Formula; Space group; Theory; Result
monoclinic C13H11Cl2P2Y; P21/m; ML-r2SCAN+rVV10 shifted to the HSE06 gap; static electronic birefringence 0.16
monoclinic Al3 Ni6 Zn1; P21/m; ML-r²SCAN; plasmonic figure of merit −ε′/ε″ at 633 nm 0.5
trigonal Ag1 C2 N3; P3121; ML-r2SCAN+rVV10; in-plane (ab) electron effective mass 1.1 m_0
tetragonal Cl1 F1 K1; P4/nmm; ML-r2SCAN + SOC; spin-splitting strength α in the conduction band 0.000 eV Å
PuTa2O7; Pmmm; ML-r2SCAN+rVV10; energy by which FM order is favored over the best competing order -4 meV per magnetic atom
CdMn3Cl8; R-3m; ML-r2SCAN+rVV10; m_h* (∥ c) 6 m_0
Sr6Ag17Sn3; P42/m; ML-r²SCAN; spectral extent of optical hyperbolicity 0.00 eV
tetragonal Rh5 Sc4 Y1; P4/mmm; ML-r²SCAN; volume-normalised absorption cross-section of a small spherical particle in water over 400–700 nm 23 μm²/μm³